Sc$_2$Cd$_3$Ge$_3$ (Pnma, no. 62) by ML-DFT (PBEsol) => estimated band gap 0.00 eV
Sr2LaTe3 (P-3m1) by ML-r²SCAN+rVV10 => estimated band gap 0.00 eV
Al$_{16}$Ni$_7$TeSe$_{32}$ (P2$_1$/c, no. 14) by ML-r²SCAN+rVV10 => estimated band gap 0.26 eV
TlSc₁₁Al₁₂N₂₄ (#6) by ML-DFT (r2SCAN) => estimated band gap 2.82 eV
Pt$_2$BaP$_3$ (P2$_1$/c, no. 14) by ML-r²SCAN+rVV10 => estimated band gap 0.17 eV
BiAgSrSe$_3$ (Cmcm, no. 63) by ML-r²SCAN+rVV10 => estimated band gap 1.06 eV
OsTcGa$_2$Sc$_3$Zr$_2$ (Fm$\bar{3}$m, no. 225) by ML-DFT (r2SCAN) => estimated band gap 0.00 eV
Pr$_2$Cs$_4$Se$_3$S$_4$ (P2, no. 3) by ML-DFT (r2SCAN) (remark: 4f levels left out) => estimated band gap 1.27 eV
CaMnTl$_2$S$_4$ (I$\bar{4}$2m, no. 121) by ML-r²SCAN+rVV10 => estimated band gap 0.66 eV
C$_{13}$H$_{19}$ClO$_3$ (P$\bar{1}$, no. 2) by ML-r²SCAN+rVV10 => estimated band gap 3.86 eV
Sm$_3$BO$_3$S$_3$ (P$\bar{1}$, no. 2) by ML-DFT (r2SCAN) (remark: 4f levels left out) => estimated band gap 1.92 eV
F$_8$In (I4/mmm, no. 139) by ML-DFT (r2SCAN) => estimated band gap 0.80 eV